Within ML-r²SCAN+rVV10, ordered YSI<sub>0.5</sub>Cl<sub>0.5</sub> [Pmm2] is found to have a mean electron mass of 1.01 electron masses.